# Output of a DFT surrogate

We ran ML-DFT (r2SCAN) on the Zn_Mg + Mg_Zn antisite pair in Mg₂Sr₅Zn (Pbam) (charge: 0) and found that its formation energy of a close antisite pair is 0.00 eV.

When the Ac_In + In_Ac antisite pair in CaAc₂Cd₂In₃ (Ia3̄) (charge: 0) is calculated with ML-DFT (r2SCAN), the formation energy of a close antisite pair is 1.27 eV.

We ran ML-DFT (r2SCAN) on the Ti_Ru + Ru_Ti antisite pair in Ti₂RuSi (F4̄3m) (charge: 0) and found that its formation energy of a close antisite pair is 0.00 eV.

We ran ML-r2SCAN+rVV10 on the Zr_Au + Au_Zr antisite pair in ZrAu (Fm3̄m) (charge: 0) and found that its formation energy of a close antisite pair is 1.93 eV.

When the Ag_Np + Np_Ag antisite pair in Li₃AgNp₂S₆ (C2/m) (charge: 0) is calculated with ML-DFT (r2SCAN), the formation energy of a close antisite pair is 0.98 eV.

We ran ML-DFT (r2SCAN) on the Pd–V antisite pair in L12 VPd₃ (charge: 0) and found that its formation energy of a close antisite pair is 0.29 eV.

When the Tl_Sc + Sc_Tl antisite pair in TlScO₃ (R3c) (charge: 0) is calculated with ML-DFT (r2SCAN), the formation energy of a close antisite pair is 0.43 eV.

We ran ML-DFT (r2SCAN) on the Os_Zr + Zr_Os antisite pair in ZrOsO₄ (Cmmm) (charge: 0) and found that its formation energy of a close antisite pair is 0.51 eV.

When Al and Nb on each other's sites in Nb3Al2P (P4132) (charge: 0) is calculated with ML-DFT (r2SCAN), the formation energy of a close antisite pair is 2.23 eV.

We ran ML-DFT (r2SCAN) on the Zn_Ba + Ba_Zn antisite pair in BaZn₄ (I4/mmm) (charge: 0) and found that its formation energy of a close antisite pair is 3.23 eV.

When In and Hf on each other's sites in Hf3InN (Pm-3m) (charge: 0) is calculated with ML-DFT (r2SCAN), the formation energy of a close antisite pair is 2.28 eV.

We ran ML-DFT (r2SCAN) on the V–Rh antisite pair in V₅Rh₃ (P4̄m2) (charge: 0) and found that its formation energy of a close antisite pair is 0.35 eV.

When the Ni_Pt + Pt_Ni antisite pair in CoNi₉Pt₂ (P4/mmm) (charge: 0) is calculated with ML-DFT (r2SCAN), the formation energy of a close antisite pair is -0.04 eV.

We ran ML-r2SCAN+U on the In_Mo + Mo_In antisite pair in InMoO₄ (Cmmm) (charge: 0) and found that its formation energy of a close antisite pair is 1.03 eV.

When the Ga_Zr + Zr_Ga antisite pair in Zr₂Pt₅Ga (Pbam) (charge: 0) is calculated with ML-DFT (r2SCAN), the formation energy of a close antisite pair is 1.22 eV.

We ran ML-r2SCAN+rVV10 on the Cu_Cd + Cd_Cu antisite pair in Cu₂CdGeTe₄ (P4/mmm) (charge: 0) and found that its formation energy of a close antisite pair is 0.12 eV.